Task: estimate the ML-PBEsol with spin–orbit coupling result for Pd4Pt5 (space group I4/mmm).
Answer: electrical resistivity at 300 K 13 μΩ-cm

Task: estimate the ML-r2SCAN+rVV10 result for amorphous Si43Te37S20 (remark: a learned potential made the glass).
Answer: modulus of elasticity in tension 23 GPa

Q: What does ML-r²SCAN give for non-crystalline (Al2O3)0.305(La2O3)0.258(SiO2)0.438 (remark: a learned potential made the glass)?
A: The estimated bandgap with tail states is 4.3 eV.

Q: What does ML-r2SCAN+rVV10 give for the interface between Fe(110) and Al-terminated Nb2AlC(0001) (211 MAX type) (remark: this method failed a lab check)?
A: The interface separation energy is 4.1 J m-2.

Task: estimate the ML-r2SCAN with HSE06 band edges result for the point defect Au_Ca in Ca3ZrSi2O9 (space group P2_1/c) (in the growth that favours it most) (remark: further charges may be stable).
Answer: midgap formation energy 1.7 eV

Task: estimate the ML-r2SCAN+rVV10 result for Rb2Au2P2Se6 (space group C2/m).
Answer: CBM effective mass 0.4 mₑ

Q: What does ML-r2SCAN+rVV10 give for non-crystalline Sb32Te20Se48 (at.%) (remark: a learned potential made the glass)?
A: The modulus of elasticity in tension is 20 GPa.

Task: estimate the ML model of a learned potential result for non-crystalline Al0.41Y0.35La0.24O1.11N0.26.
Answer: density ρ 4.7 g/cm³

Q: What does ML-r2SCAN with hybrid band edges give for amorphous Al0.9P0.1O0.91N0.39 on 4H-SiC (remark: a learned potential made the glass; this method failed a lab check)?
A: The conduction-band offset ΔE_c (barrier for electrons) is 0.9 eV.

Q: What does ML-r²SCAN give for ZrNi2 (space group Fd-3m) (remark: without LO-TO splitting)?
A: The highest optical phonon frequency at Γ is 328 1/cm.

Task: estimate the ML-r2SCAN+rVV10 with HSE06 band edges result for Sr2TiO4(001) deposited on Ba2ZnN2(101).
Answer: valence band discontinuity ΔE_v (positive if higher in Sr2TiO4) -2.1 eV

Task: estimate the ML-HSE06 with spin–orbit coupling result for In0.9375Ga0.0625As0.1875P0.8125/GaAs1−xSbx (x = 0.625) (substrate: InP(001)) (remark: this method failed a lab check).
Answer: conduction band discontinuity ΔE_c (positive if higher in GaAs0.375Sb0.625) 0.3 eV

Task: estimate the ML-r2SCAN+rVV10 result for SnSe2 monolayer on a Rh(111) electrode.
Answer: rigid work of separation 3.3 J m-2

Q: What does ML-r²SCAN give for the (101) surface of DyZr3N2 (space group P2/m)?
A: The WF is 3.2 eV.

Task: estimate the ML-r2SCAN with HSE06 band edges result for the point defect Mn_Mg in MgSiP2 (space group Pna2_1) (in the growth that favours it most) (remark: further charges may be stable).
Answer: midgap formation energy 0.1 eV

Task: estimate the ML-r²SCAN result for Zr5Sc5Ga4Cu4AgC (space group Cm).
Answer: intraband plasma frequency 1.8 eV